Properties predicted by machine learning (not first-principles results)

We ran ML-hybrid DFT (HSE06) on Al3BiN3O3F23 [Pa-3] and found that its estimated band gap is 5.09 eV.
We ran ML-DFT (r2SCAN) on intermetallic Mg5Pd3 [I4/mcm] and found that its resistivity at 300 K is 8.8 μΩ cm.
We ran ML-r2SCAN on a learned potential's paths on P vacancy migration in Ba4P2O [I4/mmm] (ion charge: 2, path: the easiest) and found that its migration barrier is 1.13 eV.
When the NaNbO3/KNb0.5Ta0.5O3 interface on PbSnO3(001) is calculated with an ML model of a dielectric-dependent hybrid with spin–orbit coupling (remark: this method failed a lab check), the hole barrier from the first layer into the second is 0.11 eV.